Neural-network predictions for real and hypothetical materials:

When the AuIn2(111)/monolayer Sb2Te3 junction is calculated with ML-r2SCAN+rVV10, the unrelaxed work of separation is 0.51 J/m². When the In(001)/monolayer ZrSe2 junction is calculated with ML-r2SCAN+rVV10, the unrelaxed work of separation is 0.50 J/m². When the NiAl(110)/monolayer h-BN junction is calculated with ML-r2SCAN+rVV10, the unrelaxed work of separation is 0.30 J/m². When the Mo(110)/monolayer InSe junction is calculated with ML-r2SCAN+rVV10, the unrelaxed work of separation is 4.13 J/m². We ran ML-r2SCAN+rVV10 on monolayer PdS2 on ZrC(100) and found that its unrelaxed work of separation is 0.81 J/m². We ran ML-r2SCAN+rVV10 on the TiTe2/monolayer α-In2Se3 (octahedral In down) junction and found that its unrelaxed work of separation is 0.26 J/m². When the TiSe2/monolayer SnSe junction is calculated with ML-r2SCAN+rVV10, the unrelaxed work of separation is 0.38 J/m². We ran ML-r2SCAN+rVV10 on monolayer TiS3 on Cu(110) and found that its unrelaxed work of separation is 1.51 J/m². We ran ML-r2SCAN+rVV10 on the Ag(110)/monolayer Bi2Te3 junction and found that its unrelaxed work of separation is 0.84 J/m². When the NbSe2/monolayer MoSe2 junction is calculated with ML-r2SCAN+rVV10, the unrelaxed work of separation is 0.32 J/m². We ran ML-r2SCAN+rVV10 on the MoSi2(110)/monolayer MoSSe (Se side down) junction and found that its unrelaxed work of separation is 0.77 J/m². When the As(0001)/monolayer GaS junction is calculated with ML-r2SCAN+rVV10, the unrelaxed work of separation is 0.22 J/m².